# Output of a DFT surrogate for possibly hypothetical materials

ML-r2SCAN+rVV10 gives a-Al0.39Ge0.31Ti0.3O1.8 (remark: a learned potential made the glass) a Young's modulus of 107 GPa. ML-DFT (r2SCAN) predicts that Mg3S3Ga8 (No. 12) has a formation energy of -0.47 eV/atom. ML-DFT (r2SCAN) gives a dilute Sb solute in nickel (No. 141) a heat of solution from its element of 0.10 eV. ML-r2SCAN+rVV10 gives P and Th on each other's sites in CaTh3P4 (No. 221) (charge: 0) an energy to exchange two nearby atoms of 8.17 eV. ML-DFT (r2SCAN) gives Y2ScAg3 (No. 123) a plasma frequency of 4.77 eV. ML-DFT-PBEsol gives MgTa3Ru4 (No. 139) a shear modulus of 109 GPa. ML-r2SCAN+rVV10 with HSE06 band edges gives a Cu(111) contact to WSi2N4 monolayer (remark: this method failed a lab check) an electron barrier of 1.23 eV. ML-DFT (r2SCAN) gives Fe and Si on each other's sites in Y2FeSi2 (No. 12) (charge: 0) an energy to exchange two nearby atoms of 2.01 eV. ML-r2SCAN+rVV10 gives a (0001) slab of thallium(I) metaborate (No. 148) a surface energy of 0.19 J/m2. ML-DFT (r2SCAN) gives a (100) slab of Ca7ZrN6 (No. 72) a surface energy of 1.04 J/m2. ML-DFT (r2SCAN) gives Mg2Mn5Ga2Ag5 (Cmmm) an estimated band gap of 0.00 eV. ML-HSEsol predicts that Mg3HgBe12Te16 (No. 119) has an estimated band gap of 2.34 eV. ML-r2SCAN+rVV10 gives a (100) slab of Be5Bi2Te4 (No. 62) a surface energy of 0.49 J/m2. ML-DFT (r2SCAN) predicts that SbFe2Ni (No. 139) has a shear modulus of 43.1 GPa. ML-r2SCAN+rVV10 with HSE06 band edges predicts that P63/mmc Hf(0001) on R-3m GeSb2Te4(0001) (remark: this method failed a lab check) has an electron barrier of -0.07 eV. ML-r2SCAN+rVV10 gives a film of Ni(001) on CrB-structured VB(101) (remark: this method failed a lab check) a work of separation of 4.80 J/m².